Predictions of a model fitted to DFT for materials that may not exist

ML-DFT-r2SCAN run on orthorhombic SrNiPd (space group Imma) finished: vibrational free energy (298 K) = -41 meV/atom
ML-DFT-r2SCAN run on BSc5Se8 (space group F-43m) finished: vibrational free energy (298 K) = -17 meV/atom
ML-r2SCAN+U+rVV10 run on triclinic tungsten(IV) chloride (space group P1̄) finished: vibrational free energy (298 K) = -20 meV/atom
ML-r2SCAN+rVV10 run on orthorhombic Ca₃P₄ (space group Fdd2) finished: vibrational free energy (298 K) = 0 meV/atom
ML-r2SCAN+U run on Na2Cu3(VO4)2(OH)2 (space group C2/m) finished: vibrational free energy (298 K) = 65 meV/atom
ML-r2SCAN+U run on triclinic Ni₅(SeS₃)₄Br₂ (space group P1̄) finished: vibrational free energy (298 K) = -7 meV/atom
ML-r2SCAN+rVV10 run on tetragonal Sc₅Cu₂Bi (space group I4/mcm) finished: vibrational free energy (298 K) = -30 meV/atom
ML-r2SCAN+rVV10 run on AuPS4 (space group P-1) finished: vibrational free energy (298 K) = -2 meV/atom
ML-r2SCAN+rVV10 run on monoclinic KFe₂N₃ (space group C2/m) finished: vibrational free energy (298 K) = 33 meV/atom
ML-DFT-r2SCAN run on monoclinic BGa₇N₈ (space group Cm) finished: vibrational free energy (298 K) = 66 meV/atom
ML-DFT-r2SCAN run on trigonal BaYb₂FeH₈ (space group P3̄m1) finished: vibrational free energy (298 K) = 112 meV/atom
ML-DFT-r2SCAN run on trigonal BaZnBe₂(YO₃)₂F₂ (space group P3̄) finished: vibrational free energy (298 K) = 41 meV/atom
ML-DFT-r2SCAN run on Cu2ZnHfS4 (space group P21/c) finished: vibrational free energy (298 K) = -17 meV/atom
ML-DFT-r2SCAN run on orthorhombic CoC₂O₄H₂ (space group Pnnm) finished: vibrational free energy (298 K) = 134 meV/atom
ML-r2SCAN+rVV10 run on Be4As2Te (space group R3) finished: vibrational free energy (298 K) = 26 meV/atom
ML-DFT-r2SCAN run on monoclinic Cd₄Zr₄O₁₁ (space group Pm) finished: vibrational free energy (298 K) = 16 meV/atom
ML-r2SCAN+U run on orthorhombic V₉Mo₂Rh₄O₂₄ (space group Pmn2₁) finished: vibrational free energy (298 K) = 52 meV/atom
ML-DFT-r2SCAN run on monoclinic La₂ScGaO₆ (space group P2₁/c) finished: vibrational free energy (298 K) = 28 meV/atom
ML-r2SCAN+rVV10 run on monoclinic CH₆N₂ (space group P2₁/c) finished: vibrational free energy (298 K) = 191 meV/atom
ML-r2SCAN+rVV10 run on monoclinic Sr₆O₃Se₂S (space group C2/m) finished: vibrational free energy (298 K) = -19 meV/atom
ML-DFT-r2SCAN run on rhombohedral sodium bismuth disulfide (space group R3̄m) finished: vibrational free energy (298 K) = -33 meV/atom
ML-DFT-r2SCAN run on Cu2BeSiSe2Te2 (space group Fmm2) finished: vibrational free energy (298 K) = -18 meV/atom
ML-DFT-r2SCAN run on PdIr (space group Pnma) finished: vibrational free energy (298 K) = -33 meV/atom
ML-r2SCAN+rVV10 run on tetragonal Zn₆Cd₃Ge₂Se₁₁ (space group I4̄m2) finished: vibrational free energy (298 K) = -41 meV/atom